Machine-learning estimates, not calculations

At the estimated r2SCAN+rVV10 level, the InTe (111)/Ga$_{2}$AsP (100) [zincblende (110)] interface (remark: this method failed a lab check: work of separation) shows a work of separation of 0.75 J/m². At the estimated r2SCAN+rVV10 level, P63mc ZnO(0001)A on P63/mmc CuScO2(10-10) shows a work of separation of 1.69 J/m². At the estimated r2SCAN+rVV10 level, the Nb$_{4}$AlC$_{3}$ (0001)/AgInS$_{2}$ (110) interface (remark: this method failed a lab check: work of separation) shows a work of separation of 2.77 J/m². At the estimated r2SCAN+rVV10 level, the TiAl (110)/LaRh (001) interface shows a work of separation of 2.66 J/m². According to estimated r2SCAN+rVV10, the YZn (111)/NdSb (100) interface has a work of separation of 1.63 J/m². At the estimated r2SCAN+rVV10 level, the Ni$_{5}$Ge$_{3}$ (100)/β-Co (110) interface shows a work of separation of 3.93 J/m². According to estimated r2SCAN+rVV10, the Ti$_{9}$Se$_{2}$ (100)/rock-salt NbN (100) interface has a work of separation of 3.76 J/m². According to estimated r2SCAN+rVV10, P63mc MoN(10-10) on I41/a BaWO4(001) (remark: this method failed a lab check: work of separation) has a work of separation of 1.36 J/m². At the estimated r2SCAN+rVV10 level, the Mo$_{3}$Ge (100)/InGaSb$_{2}$ (100) [zincblende (110)] interface (remark: this method failed a lab check: work of separation) shows a work of separation of 2.38 J/m². At the estimated r2SCAN+rVV10 level, Im-3m Mo(110) on I-42d CuInSe2(101) (remark: this method failed a lab check: work of separation) shows a work of separation of 2.61 J/m². At the estimated r2SCAN+rVV10 level, P63/mmc Co(10-10) on R-3 ScCl3(0001) (remark: this method failed a lab check: work of separation) shows a work of separation of 0.45 J/m². According to estimated r2SCAN+rVV10, the Zr$_{5}$Te$_{4}$ (110)/SrRuO$_{3}$ (100) interface has a work of separation of 1.68 J/m². At the estimated r2SCAN+rVV10 level, Pmmn Ag3Sn(001) on Pnma Mg2SiO4(100) (remark: this method failed a lab check: work of separation) shows a work of separation of 0.87 J/m². At the estimated r2SCAN+rVV10 level, the Ru (0001)/ZrSe$_{3}$ (001) interface (remark: this method failed a lab check: work of separation) shows a work of separation of 1.8 J/m². At the estimated r2SCAN+rVV10 level, Fd-3m Ag2MoO4(111) on Pnma Ca3SiO(110) shows a work of separation of 1.67 J/m². At the estimated r2SCAN+rVV10 level, P63/mmc Re(0001) on Cmcm NiB(111) shows a work of separation of 5.02 J/m². According to estimated r2SCAN+rVV10, the Rb$_{2}$CaH$_{4}$ (001)/ScAlN$_{2}$ (010) [wurtzite (10-10)] interface has a work of separation of 0.7 J/m². According to estimated r2SCAN+rVV10, Sb (0001) in contact with MgWO$_{4}$ (010) (wolframite type) (remark: this method failed a lab check: a work of adhesion's change between two substrates) has a work of separation of 0.31 J/m². According to estimated r2SCAN+rVV10, the Zn$_{2}$SnO$_{4}$ (001) [spinel (100)]/SrS$_{2}$ (001) interface has a work of separation of 1.11 J/m². At the estimated r2SCAN+rVV10 level, the Ti$_{8}$C$_{5}$ (01$\bar{1}$5)/Li$_{2}$PdO$_{2}$ (011) interface (remark: this method failed a lab check: work of separation) shows a work of separation of 2.75 J/m². At the estimated r2SCAN+rVV10 level, the Au (111)/t-HfO$_{2}$ (100) interface (remark: this method failed a lab check: work of separation) shows a work of separation of 0.95 J/m². According to estimated r2SCAN+rVV10, Pnma Ir2Si(010) on P63/mmc TiSe(10-10) has a work of separation of 2.27 J/m². At the estimated r2SCAN+rVV10 level, the CoGe (001)/Tb (10$\bar{1}$0) interface shows a work of separation of 3.9 J/m². According to estimated r2SCAN+rVV10, the Ti$_{6}$Ge$_{5}$ (110)/Ge$_{3}$N$_{4}$ (10$\bar{1}$0) interface (remark: this method failed a lab check: work of separation) has a work of separation of 3.21 J/m².